GaSb/Al0.1875Ga0.8125As on AlAs0.9375Sb0.0625(110)
functional: ML-HSE06 with spin–orbit coupling
remark: this method failed a lab check
hole barrier from the first layer into the second: 1.23 eV

SiBaOx glass (Si:Ba = 52:48)
functional: ML-DFT (r2SCAN)
remark: a learned potential made the glass
static dielectric constant: 10.4

orthorhombic CoInNiO4 (space group No. 74)
functional: ML-r2SCAN+U
hole mass: 2.47 m_e

triclinic ordered Na0.5Li0.5TaMoO6 (space group No. 1)
functional: ML-DFT (r2SCAN)
electronic permittivity by r2SCAN: 4.66

Ti2NbCu3 (space group Im-3m), (111) surface
functional: ML-DFT-PBEsol
work function: 3.95 eV

WB2/GaAs(110) metal-semiconductor junction
functional: ML-r2SCAN with HSE06 band edges
remark: this method failed a lab check
electron barrier: 0.41 eV

KNpH2Br8 (space group P-1)
functional: ML-r2SCAN+rVV10
hole mass: 9.0 m_e

Ra2Na6Y2Co4WO17 (space group Cc), (010) surface, from the bulk band edges
functional: ML-DFT (r2SCAN)
ionization energy: 4.15 eV

trigonal NaNbO8Sc2Sr2 (space group No. 154)
functional: ML-hybrid DFT (HSE06)
estimated band gap: 4.51 eV

ClF5 (space group Cmc21), (201) surface
functional: ML-DFT (r2SCAN)
surface energy: 0.03 J/m²

trigonal O6Ti2Zr (space group No. 162)
functional: ML-B3LYP
remark: without LO-TO splitting
highest zone-center phonon: 749 cm⁻¹

triclinic Ga7Mn8O16Zn (space group No. 1)
functional: ML-DFT (r2SCAN)
bulk modulus: 89 GPa

trigonal Cl6GaMgSc (space group No. 163)
functional: ML-r2SCAN+rVV10
electron effective mass: 3.8 electron masses

tetragonal LiSe2Sm (space group No. 141)
functional: ML-r2SCAN+rVV10
shear modulus: 30.2 GPa

orthorhombic Al12In3Ni9Re (space group No. 28)
functional: ML-DFT (r2SCAN)
plasma frequency: 3.62 eV

Te–Se glass (11 at.% Te and 89 at.% Se)
functional: ML-r2SCAN with HSE06's shift
remark: a learned potential made the glass; this method failed a lab check
estimated Tauc gap: 1.23 eV

Y7Cu6 (space group R-3), (02-21) surface
functional: ML-DFT-PBEsol
surface energy: 1.22 J/m²

amorphous Ge20S51Se29
functional: ML-r2SCAN+D3
remark: a learned potential made the glass
formation energy: -0.11 eV/atom

Li-doped Rh at 550 K
functional: ML-DFT (r2SCAN)
free energy of segregation to grain boundaries: -0.28 eV

HfAlSiTiOx glass (Hf:Al:Si:Ti = 37:26:19:18)
functional: ML-r2SCAN+rVV10
remark: a learned potential made the glass
formation energy: -3.37 eV/atom

orthorhombic InNi2Sn (space group No. 25)
functional: ML-DFT (r2SCAN)
plasma frequency: 5.87 eV

monoclinic Na3PuSc2Se6 (space group No. 12)
functional: ML-DFT (r2SCAN)
estimated band gap: 0.88 eV

amorphous Ga12S65Se23
functional: ML-hybrid DFT (HSE06)
remark: a learned potential made the glass
estimated gap without tail states: 2.26 eV

Nb2Mo3O14 (space group Imm2), (110) surface
functional: ML-DFT (r2SCAN)
surface energy: 0.59 J/m²